Estimated by a model fitted to DFT

P6/mmm NdGa2(0001) on I-42m Zr3GeO8(001) by ML-r2SCAN+rVV10 (remark: this method failed a lab check: work of separation) → work of separation per unit area 2.76 J/m2
Pnma NiSi(001) on top of Fm-3m NbC(100) by ML-r2SCAN+rVV10 → work of separation per unit area 2.33 J/m2
Fe(110)/TaN(10−11) (ε-TaN structure) by ML-r2SCAN+rVV10 (remark: this method has passed no lab check, and failed one on pairs that react) → interface separation energy 3.74 J/m2
Sb(0001)/MoB2(01−12) (rhombohedral MoB2 structure) by ML-r2SCAN+rVV10 (remark: this method has passed no lab check, and failed one on pairs that react) → interface separation energy 1.38 J/m2
Mg(0001) on KBr(110) (rock salt structure) by ML-r2SCAN+rVV10 (remark: this method failed a lab check: a work of adhesion's change between two substrates) → interface separation energy 0.26 J/m2
P4/nmm HfSiS(001) on top of Fd-3m MgIn2S4(100) by ML-r2SCAN+rVV10 (remark: this method failed a lab check: work of separation) → work of separation per unit area 0.3 J/m2
P6/mmm AlB2(10-12) on I-42m Ag2BaGeS4(001) by ML-r2SCAN+rVV10 (remark: this method failed a lab check: work of separation) → work of separation per unit area 1.02 J/m2
P6_3/mmc PdTe(10-10) on top of C2/m Sr2Ru3O10(100) by ML-r2SCAN+rVV10 → work of separation per unit area 0.73 J/m2